Properties predicted by machine learning for known or invented materials:

We ran ML-r2SCAN with HSE06's shift on melt-quenched amorphous Ag20Mg10Te70 (remark: a learned potential made the glass; this method failed a lab check) and found that its estimated Tauc band gap is 0.54 eV.
When hexagonal AgCuTiMg3Y3 in No. 174 is calculated with ML-DFT-r2SCAN, the rigidity modulus is 24.2 GPa.